Output of a DFT surrogate for materials that may not exist.

At the ML-r2SCAN with HSE06 band edges level, a Ho-on-Ba antisite defect in Ba2 Ho1 O6 Ru1 (Fm-3m) (remark: further charges may be stable; 4f levels left out) shows a trap level Et − Ev (0/1−) of 2.4 eV.
At the ML-HSE06 level, a Sr atom occupying a Se lattice site in Cd1 Se4 Y2 (R-3m) (remark: further charges may be stable) shows a trap level Et − Ev (0/1−) of 2.1 eV.